crystal  space group  case  theory  remark  result
Al2 Be1 C2  P63/mmc, #194  absolute temperature 300 K  ML-r2SCAN meta-GGA  -  100 × τ_4ph⁻¹/τ_total⁻¹ for heat-carrying modes 5.33
Au3 Ba3 Pt8 Si11  I4mm, #107  -  ML-r2SCAN meta-GGA  -  DOS at the Fermi level 0.359 per eV per atom
Ca6 Cl1 F2 N3  P-3m1, #164  -  ML-r2SCAN meta-GGA  -  electron eff. mass (ab plane) 0.51 m0
Na2 S3 Si1  P21/c, #14  -  ML-HSE06 hybrid DFT  -  optical anisotropy Δn 0.069
KZnPO4  P21/c  -  ML-r2SCAN meta-GGA  -  ν 0.313
Cs1 P4 Sb4 Sc8 Sr1  P4/nmm, #129  -  ML-r2SCAN meta-GGA  -  rms band velocity at the Fermi level 3.91 ×10⁵ m/s
Ta23N6  Fm-3m  -  ML-r2SCAN meta-GGA  -  specific heat cv at 298 K 0.151 J g⁻¹ K⁻¹
Ag8 Ge1 Hg4 S16 Sn3  I-42m, #121  -  ML-r²SCAN+rVV10  -  Young's modulus E 37.3 GPa
As1 In1 S4 Se6 Si4 Tl6  R3m, #160  absolute temperature 300 K  ML-r²SCAN+rVV10  -  phononic thermal diffusivity 0.280 mm²/s
Al9 Ba1 In1  P63/mmc, #194  -  ML-r2SCAN meta-GGA  -  650 nm reflectance 78.3 %
Ag4 As8 Rh6 Zn1 Zr1  P63/mmc, #194  -  ML-r2SCAN meta-GGA  -  DOS at the Fermi level 0.388 per eV per atom
TlLa16Mg7O48  Fmmm  -  ML-DFT (PBEsol)  -  electronic density of states at the Fermi level N(EF) 0.356 per eV per atom
Al8 Fe15 Sb1  R-3m, #166  -  ML-r2SCAN meta-GGA  -  cohesive energy of the solid 4.32 eV per atom
BaLa2ZnO5  Pnma  -  ML-r2SCAN meta-GGA  -  highest phonon frequency ω_max 585 cm^-1
Ba1 F6 Os1  R-3, #148  -  ML-r2SCAN meta-GGA  -  predicted dE_g/d ln V 0.07 eV
Au1 Li1 O8 Tb4  Cmmm, #65  -  ML-r²SCAN shifted to the HSE06 gap  -  birefringence at a wavelength of 589 nm 0.179
Ag1 Hf2 N1  Cmcm, #63  -  ML-r2SCAN meta-GGA  -  ε2 at 1.25 eV excluding the intraband (Drude) term 29.4
InAsSb (Sb content 12.5%)/In0.375Ga0.625As0.8125Sb0.1875 heterojunction on GaSb(001)  -  -  ML-HSE06+SOC  -  predicted Eg(first layer) 0.132 eV
KNaGdNbO5  P4/nmm  -  ML-r²SCAN shifted to the HSE06 gap  -  α at 589 nm (direct transitions only) 0.0 per μm
VB/CdTe(001) interface  -  -  ML-r²SCAN with HSE06 band edges  this method failed a lab check  Schottky barrier height for holes 0.85 eV
Ho2Mn2S7  Fd-3m  -  ML-r²SCAN+rVV10  4f moments left out  μ_0M_s 0.328 T
B2 Co5 Ga1 Ir2  R-3m, #166  -  ML-r2SCAN meta-GGA  -  transverse speed of sound 2.83 km/s
InN(10-10) [P63mc]/Th(100) [Fm-3m] interface  -  -  ML-r²SCAN+rVV10  -  shortest nearest-neighbor distance across the interface 2.31 angstrom
Cu3 Ga2  R-3m, #166  -  ML-r2SCAN meta-GGA  -  unscreened Drude plasma energy 8.04 eV